Surrogate-model predictions for materials that may not exist.

formula, symmetry, system, functional, result
NiVTe4, No. 8, -, ML-r2SCAN+rVV10, ΔEf with SOC -0.3 eV per atom
YZrNi4Si4, P4/mmm, -, ML-r2SCAN, imaginary part of the dielectric constant due to interband transitions at 1.5 eV 15
Ba5Ca8Zn3Ga4Pt, No. 160, -, ML-r2SCAN, real part of the relative permittivity at 633 nm -5
La2CoCu, P21/m, -, ML-r2SCAN, ρ × λ (best axis) 19 ×10⁻¹⁶ Ω m²
Sr5Co3BiTe4S4, P-42m, -, ML-r2SCAN+rVV10, imaginary part of the dielectric constant due to interband transitions at 1.25 eV 5.0
Sc2Al3, R-3m, -, ML-r2SCAN, interconnect figure of merit ρλ 16 ×10⁻¹⁶ Ω m²
ScMgAu4Zn2, No. 123, -, ML-r2SCAN, DOS at the Fermi level 0.34 per eV per atom
Ti8Cu3Pd12W, No. 123, -, ML-r2SCAN, charge-current spin polarization Pj -7 %
Sc5SiS4, No. 87, -, ML-r2SCAN+rVV10, cohesive energy 5.8 eV per atom
Lu2Si2O7, Fd-3m, at 300 K, ML-r2SCAN, CV per unit volume 2.9 MJ/(m³ K)
ScCuTiS4, No. 74, -, ML-r2SCAN, θD (from mean phonon frequency) 423 K
C26H31NO3, No. 1, -, ML-r2SCAN+rVV10 shifted to the HSE06 gap, Abbe number 30